# ML estimates (not first-principles results)

BaIr₂O₆Pt (101̄7) surface [R3] / ML-r2SCAN / ionization potential: 4.10 eV